TlAgTe3 in C2/c | an ML model of an optimally tuned hybrid with spin-orbit coupling | estimated band gap: 0.6 eV
ZnCa4(VS4)3F in P63 | ML-HSE06 | estimated band gap: 2.3 eV
Rh5IrSe8 in P2/m | ML-HSE06 | estimated band gap: 0.0 eV
In2Te5 in C2/c | ML-HSE06 | estimated band gap: 1.4 eV
RhSbIn in P21/c | ML-HSE06 | estimated band gap: 0.0 eV
CsTlRe2O8 in P-3m1 | ML-HSE06 | estimated band gap: 5.1 eV
RbNaGeF6 in Pnma | ML-HSE06 | estimated band gap: 8.5 eV
Ce3MnInS7 in P63 | ML-HSE06 | estimated band gap: 2.8 eV
RbNa2Bi3Se3S3 in C2/m | ML-HSE06 | estimated band gap: 1.9 eV
Na3CdTe8 in R-3 | ML-HSEsol | estimated band gap: 0.5 eV
MgPt4Al in F-43m | ML-HSE06 | estimated band gap: 0.0 eV
YB3O6 in P63/mmc | ML-HSE06 | estimated band gap: 6.2 eV
LuI2Cl in Pnma | ML-HSE06 | estimated band gap: 4.0 eV
MgZrAs2Se6 in P-1 | ML-HSE06 | estimated band gap: 1.2 eV
Cs4Na21Li3S14 in P-1 | ML-HSE06 | estimated band gap: 3.3 eV
MnIrAsO6 in P-31c | ML-HSE06 | estimated band gap: 0.3 eV
Hf3VC2 in P63/mmc | ML-HSE06 | estimated band gap: 0.0 eV
FrAg2Br3 in Cmcm | ML-HSE06 | estimated band gap: 3.2 eV
Ta7O16(BO3) in Pm | ML-HSE06 | estimated band gap: 4.0 eV
ordered Na1.2Li0.8S in P21/c | ML-HSE06 with spin-orbit coupling | estimated band gap: 3.9 eV
CsMg5GaS7 in Pmn21 | ML-HSE06 | estimated band gap: 4.1 eV
Li2BrF in P4/nmm | ML-HSE06 | estimated band gap: 6.9 eV
RbF in Fm-3m | ML-GW (G₀W₀@r²SCAN) | estimated band gap: 10.1 eV
AgCd2Zn2As3 in R-3m | ML-HSE06 | estimated band gap: 0.0 eV
AlAsMoO6 in P42nm | ML-HSE06 | estimated band gap: 2.0 eV
CsCaPO4 in P21/m | ML-DD-RSH-CAM with spin-orbit coupling | estimated band gap: 9.3 eV
Li2HgHfF8 in I-4 | ML-HSE06 | estimated band gap: 6.0 eV
TlInF4 in P21/m | ML-HSE06 | estimated band gap: 4.6 eV
Rb2Mg7Te8 in P-4m2 | ML-HSE06 | estimated band gap: 2.6 eV
Y2Se2Te in P3m1 | ML-HSE06 | estimated band gap: 1.8 eV
RbBiO2 in R-3m | ML-HSE06 | estimated band gap: 2.6 eV
Zn2(HAsO3)2·5H2O in P-1 | ML-HSE06 | estimated band gap: 6.1 eV